amorphous SiO2/HfO2 with an oxide layer of 75% Na and 25% Po by ML-r2SCAN (remark: a learned potential made the glass; this method failed a lab check; the HfO2 is largely crystalline) -> shift in threshold voltage -1.485 V
Sr₃As₂(211) surface (I4̄2d), from the bulk band edges by ML-HSE06 -> ionization energy 3.28 eV
Fm3̄m Ar(110)/I222 Ag₂BaSnSe₄(001) by ML-r2SCAN+rVV10 with HSE06 band edges -> valence-band offset (Ar minus Ag₂BaSnSe₄) -6.17 eV
TiAl₅ (P6₃22) by ML-r2SCAN, quasi-harmonic to first order -> mean linear thermal expansion coefficient at room temperature from r2SCAN 12.9 ppm/K
Pnma MoO₃(100) grown on P4mm PbTiO₃(100) by ML-r2SCAN+rVV10 (remark: this method failed a lab check) -> interface separation energy 0.48 J/m²
Rb₂PaCeSe₆ (Fm3̄m) by ML-r2SCAN+rVV10 -> effective mass of a hole (m*h) 0.56 m_e
In0.5Al0.5As0.875P0.125/InAs0.375P0.625 on InP(001) by ML-HSE06+SOC (remark: this method failed a lab check) -> conduction-band offset (InAs₀.₃₇₅P₀.₆₂₅ minus In₀.₅Al₀.₅As₀.₈₇₅P₀.₁₂₅) -0.45 eV
Sc₃In contact to AlP(001) by ML-r2SCAN with HSE06 band edges (remark: this method failed a lab check) -> Ec − EF at the interface 0.27 eV
Zn₀.₅₈Ge₀.₂₂Bi₀.₁₅Sn₀.₀₅O₁.₃₄ glass by ML-r2SCAN+rVV10 (remark: a learned potential made the glass) -> mass density 6.00 g/cm^3
Fe₀.₇₆B₀.₂C₀.₀₄ glass by ML-r2SCAN (remark: a learned potential made the glass) -> ΔE_form 0.05 eV/atom
Rb₂RaPb₂UO₉(101̄0) surface (P3̄c1) by ML-r2SCAN -> ionization energy 5.75 eV
La₀.₄₆Si₀.₃₂Ta₀.₂₂O₁.₈₈ glass by an ML model of a learned potential -> mass density 5.60 g/cm^3
β-Al₀.₅In₀.₂₅Ga₁.₂₅O₃/β-AlGaO₃ heterojunction on a (010) β-Al₀.₇₅Ga₁.₂₅O₃ substrate by an ML model of a dielectric-dependent hybrid+SOC (remark: this method failed a lab check) -> valence-band offset (β-Al₀.₅In₀.₂₅Ga₁.₂₅O₃ minus β-AlGaO₃) 0.15 eV
Ba2SrUO6 (C2/c), U and Ba on each other's sites, charge: 0 by ML-r2SCAN -> ΔE for site exchange of a nearby atom pair 3.98 eV
PtAsHO₃ (2L) by ML-r2SCAN+rVV10 (remark: this method failed a lab check) -> separation work 0.397 J/m²
LaAl0.75Sc0.25O3/PbTiO3 on LSAT(001) by an ML model of a dielectric-dependent hybrid+SOC (remark: this method failed a lab check) -> valence-band offset (LaAl₀.₇₅Sc₀.₂₅O₃ minus PbTiO₃) -1.26 eV
TcI₂F₂ (Immm), technetium-site titanium by ML-r2SCAN+rVV10 with HSE06 band edges (remark: further charges may be stable) -> acceptor ionization energy (0/-) 0.91 eV
Rb₃Ag₂F₆ (I4/mmm) by ML-r2SCAN -> estimated bandgap energy 0.00 eV
Fm3̄m CaF₂(110) grown on C2/m Ga₂O₃(100) by ML-r2SCAN+rVV10 (remark: this method failed a lab check) -> interface separation energy 0.76 J/m²
Cmcm InVO₄(011)/Ia3̄ Gd₂O₃(110) by ML-r2SCAN+rVV10 with HSE06 band edges (remark: 4f levels left out) -> valence-band offset (InVO₄ minus Gd₂O₃) -1.08 eV
Y4GaTa11O36 (P-1) by ML-r2SCANh -> estimated bandgap energy 3.69 eV
AgBe₂AlS₄ (Pc) by ML-r2SCAN+rVV10 -> isotopically pure average lattice thermal conductivity at room temperature (r2SCAN, BTE) 5.3 W m-1 K-1
Ba₂ReI₅ (Pnma) by ML-r2SCAN -> conduction-band effective mass 3.3 m_e
P4̄m2 InGaP₂(100) [zincblende (110)]/F4̄3m CdTe(110) by ML-r2SCAN+rVV10 with HSE06 band edges -> valence-band offset (InGaP₂ minus CdTe) 0.14 eV